Predictions of a model fitted to DFT for possibly hypothetical materials.

ML-r2SCAN+rVV10 gives In14H8S4 in Cc a cohesive energy of 2.77 eV/atom.